Estimates, from a fitted model

Exercise 4. Use the fact that the ML-estimated enthalpy of formation of TmI2 is -1.5 eV/atom.